# Neural-network predictions (not calculations)

- film of YB$_2$(10$\bar{1}$1) (P6/mmm) on YAg(110) (Pm$\bar{3}$m): ML-r2SCAN+rVV10 (remark: this method failed a lab check) work of separation per unit area 2.29 J m-2
- V6AuAl (Pm-3): ML-r2SCAN meta-GGA G-modulus 82 GPa